All results below come from a machine-learned surrogate that estimates what the named method would give; none is a calculation or measurement. Some random noise has been added.

The value we adopt for the surrogate HSE06 binding energy (positive if they attract) (between neutral defects) of the hydrogen-manganese pair (H(O)–Mn(Ga)) in monoclinic indium gallium zinc oxide (InGaZnO4) (P2/m, monoclinic, modeled as an ordered alloy) is -0.35 eV.
Here the binding energy (positive if they attract) (between neutral defects) for the complex formed by a fluorine substitutional on oxygen and a germanium substitutional on lanthanum (F_O–Ge_La) in rhombohedral perovskite LaAlO3 is given by surrogate HSE06 as about 1.78 eV.
The table lists the surrogate HSE06 binding energy for neutral defects (energy cost of separating the pair) for a Fe atom occupying a Hf lattice site adjacent to B in an interstitial position in monoclinic hafnium oxide as 6.57 eV.
The short answer is that the surrogate HSE06 association energy (> 0 is attractive) for neutral defects for the complex formed by a Cl substitutional on O and a Si substitutional on Sr (Cl_O–Si_Sr) in tetragonal TiSrO3 (I4/mcm, tetragonal) is -0.1 eV.
For a Mn_{i}-Mo_{i} pair in CuAu-I ordered In0.5Ga0.5As (an ordered alloy), we find the surrogate HSE06 association energy (positive means attraction) for neutral pair from neutral constituents to be 2.56 eV.
Based on surrogate HSE06, the pair binding energy (neutral defects, isolated defects minus complex) for the P-O pair (P_{S}–O_{i}) in molybdenite (moly disulfide) (P6_3/mmc) is estimated at about 1.6 eV.
At the surrogate HSE06 level, the binding energy (positive if they attract) (between neutral defects) for a vacancy of La next to P on O's site in rhombohedral LaAlO3 (R-3c) is 3.2 eV.
In the case of the Va(La)-Ag(La) complex in hexagonal La2O3 (P-3m1), the binding energy (positive if they attract) (between neutral defects) from surrogate HSE06 is -1.0 eV.
Here the E$_{b}$ for neutral defects (> 0 is attractive) for As on O's site next to interstitial Cl in α-Al2O3 (R-3c) is given by surrogate HSE06 as 2.15 eV.
In the case of an extra vanadium atom on the monolayer paired with one Al atom adsorbed on the sheet at nearest-neighbour distance in ML molybdenum ditelluride (remark: all defects neutral), the pairwise binding energy from surrogate HSE06 is 2.14 eV.
For substitutional boron on the tungsten site neighboring vanadium in an interstitial position in 2H-WSe2 (P63/mmc), the surrogate HSE06 Eb (neutral pair from neutral constituents, isolated defects minus complex) is 4.18 eV.
The predicted binding energy of the complex for neutral defects (positive = bound) for the oxygen–palladium complex (O_i–Pd_i) in cubic carbon (Fd-3m), using surrogate HSE06, is 3.4 eV.
